Compound & Symmetry & Method & Remark & Result \\
\hline
InP/Al0.5625Ga0.4375As0.4375Sb0.5625 interface, strained to In0.25Ga0.75As (001) & - & ML-HSE06 + SOC & this method failed a lab check & electron barrier from the first layer into the second 0.60 eV \\
Li3YAu12 & Im-3m, No. 229 & ML-DFT (r2SCAN) & - & plasma frequency 5.41 eV \\
tetragonal XeIF7(110)/cubic Na2Se(111) heterojunction, lattice match 2 & - & ML-r²SCAN+rVV10 with HSE06 band edges & - & valence offset (film less substrate) -3.02 eV \\
GaZnAuSiTe4 & I-4, No. 82 & ML-r²SCAN+rVV10 & - & formation energy -0.18 eV/atom \\
CoOH & Cmcm, No. 63 & ML-hybrid DFT (HSE06) & - & estimated band gap 3.24 eV \\
Pb/Si0.28125Ge0.71875 interface, strained to Si0.25Ge0.75 (001) & - & ML-HSE06 + SOC & this method failed a lab check & hole barrier from the first layer into the second 0.30 eV \\
amorphous Si0.4C0.36H0.16O0.08 (2.064 g/cm3) & - & ML-DFT (r2SCAN) & a learned potential made the glass & static dielectric constant 7.32 \\
Zn(0001) on BeAl2O4(101) (olivine structure) & - & ML-r²SCAN+rVV10 & this method failed a lab check & work of separation 0.75 J/m² \\
amorphous As0.73S0.18Ti0.09 & - & ML-r²SCAN+rVV10 & a learned potential made the glass & Young's modulus 32.7 GPa \\
Ca2IrPdN(101) slab & P4/mmm, No. 123 & ML-DFT (r2SCAN) & - & surface energy 1.12 J/m2 \\
CoScIrAs & F-43m, No. 216 & ML-DFT (r2SCAN) & - & bulk modulus 172 GPa \\
RhSn2 & Cmce & ML-DFT (r2SCAN) & - & formation energy -0.41 eV/atom \\